A fitted model's guesses (not calculations):

amorphous As19Sb16Si41S24 | ML-r2SCAN+D3 (remark: a learned potential made the glass) | energy of formation (E<sub>form</sub>): -0.15 eV atom⁻¹
YCuO2 [P63/mmc], F on O's site | ML-r2SCAN with HSE06 band edges (remark: further charges may be stable) | (0/+1) CTL above the VBM: 2.52 eV